Bi6O8Se (P4/mmm), O vacancy / ML-HSE06 hybrid DFT (remark: further charges may be stable) / (0/-) defect level above the top of the valence band: 1.62 eV
tetragonal ordered Ba₀.₅Sr₀.₅Be₂N₂ (P4/nbm) / ML-r2SCAN+rVV10 / predicted VBM–CBM gap: 1.75 eV
monoclinic C₈H₅NO (P2₁/c), Br dopant on an O site / ML-HSE06 hybrid DFT (remark: further charges may be stable) / (+/0) defect level above the top of the valence band: 1.44 eV
amorphous 58ZnO-23WO₃-19SiO₂ (mol%) / ML-r2SCAN meta-GGA (remark: a learned potential made the glass) / static relative permittivity εr: 10.3
P21/c XeF4(10-2) on Pnnm RuSb2(010) / ML-r2SCAN+rVV10 with HSE06 band edges / valence band offset (XeF₄ relative to RuSb₂): -2.18 eV
Ti4Mn (I4/mmm) / ML-r2SCAN meta-GGA / modulus of elasticity in shear: 53 GPa
IrSr on amorphous SiO2 / ML-r2SCAN meta-GGA (remark: a learned potential made the glass) / unrelaxed work of adhesion: 1.98 J/m²
PtNb on amorphous ZrO2 / ML-r2SCAN meta-GGA (remark: a learned potential made the glass) / unrelaxed work of adhesion: 3.13 J/m²
rhombohedral Sb (R-3m), dilute solid solution of gold / ML-r2SCAN+rVV10 / heat of solution with respect to the pure elemental solute: 0.64 eV
tetragonal ZnPt₅Ta₄ (P4/mmm) / ML-r2SCAN meta-GGA / E_form: -0.68 eV per atom
CaO(100) (Fm-3m) contacted by Pd(110) (Fm-3m), lattice match 2 / ML-r2SCAN+rVV10 with HSE06 band edges (remark: this method failed a lab check) / electron barrier height: 2.88 eV
junction between In₀.₇₅Ga₀.₂₅As₀.₈₁₂₅Sb₀.₁₈₇₅ and InSb (substrate: InP(001)) / ML-HSE06 + spin-orbit coupling (remark: this method failed a lab check) / conduction band offset (InSb relative to In₀.₇₅Ga₀.₂₅As₀.₈₁₂₅Sb₀.₁₈₇₅): 0.47 eV
amorphous Ge18P11Te71 / ML-r2SCAN+rVV10 (remark: a learned potential made the glass) / ΔEf: 0.11 eV per atom
BaSb₂O₆(10-11) (P-31m)/SrN₂O₆(110) (Pa-3) / ML-r2SCAN+rVV10 with HSE06 band edges / valence band offset (BaSb₂O₆ relative to SrN₂O₆): 0.68 eV
a-La₀.₈Tm₀.₂O₁.₅/4H-SiC gate stack / ML-r2SCAN with hybrid band edges (remark: a learned potential made the glass; this method failed a lab check; 4f levels left out) / conduction band offset (La₀.₈Tm₀.₂O₁.₅ relative to 4H-SiC): 0.05 eV
triclinic AgPtY (P-1) / ML-r2SCAN meta-GGA / plasma energy: 3.72 eV
RuOsS4 (P21/c), neutral Ru vacancy, Ru-rich / ML-r2SCAN+rVV10 / E_form: 2.58 eV
monolayer Bi2Se3 on Sb(0001) / ML-r2SCAN+rVV10 with HSE06 band edges (remark: this method failed a lab check) / electron barrier height: -0.72 eV
SrCu4S4 (P6mm) / ML-r2SCAN+rVV10 / modulus of elasticity in shear: 26.1 GPa
Co2InAlO6 (C2/m) / ML-r2SCAN+U / effective mass of a hole (m*h): 4.1 m_e
monoclinic Dy₅HfN₃(010) surface (C2/m) / ML-r2SCAN meta-GGA / work function Φ: 2.92 eV
Im-3m W(110) on P4/nmm ThOTe(001) / ML-r2SCAN+rVV10 with HSE06 band edges (remark: this method failed a lab check) / electron barrier height: -0.22 eV
junction between β-(Al₀.₇₅Ga₀.₂₅)₂O₃ and β-(Al₀.₆₂₅Ga₀.₃₇₅)₂O₃ (substrate: β-Ga₂O₃(−201)) / an ML model of a dielectric-dependent hybrid + spin-orbit coupling (remark: this method failed a lab check) / valence band offset (β-Al₁.₅Ga₀.₅O₃ relative to β-Al₁.₂₅Ga₀.₇₅O₃): -0.09 eV
junction between CaSnO₃ and LaAl₀.₅Sc₀.₅O₃ (substrate: SrTiO₃(001)) / an ML model of a dielectric-dependent hybrid + spin-orbit coupling (remark: this method failed a lab check) / conduction band offset (LaAl₀.₅Sc₀.₅O₃ relative to CaSnO₃): 2.00 eV
monolayer PdSe2 on Ti3C2Cl2 / ML-r2SCAN+rVV10 / rigid work of separation: 0.21 J/m²
monoclinic Al₂₄Ge₅TcO₄₈ (P2/m) / ML-HSE06 hybrid DFT / predicted VBM–CBM gap: 3.12 eV
hexagonal RhNiNb(10-12) surface (P6₃/mmc) / ML-r2SCAN meta-GGA / work function Φ: 4.47 eV
orthorhombic Y₃GeTe₂ (Immm) / ML-r2SCAN+rVV10 / modulus of elasticity in shear: 42.3 GPa
monoclinic Pt₇Co (C2/m) / ML-r2SCAN meta-GGA / plasma energy: 5.62 eV
Pm-3m FeCo(110) on P-4m2 Ga2AsP(100) [zincblende (110)] / ML-r2SCAN+rVV10 (remark: this method failed a lab check) / W_sep: 2.66 J/m²
cubic ordered Hg₀.₂₅Cd₀.₇₅S (P-43m), H interstitial defect / ML-HSE06 hybrid DFT (remark: further charges may be stable) / (+/0) defect level above the top of the valence band: 1.66 eV
Mo₂GaS₃ in bilayer form / ML-r2SCAN+rVV10 (remark: this method failed a lab check) / work of separation W_sep: 0.378 J/m²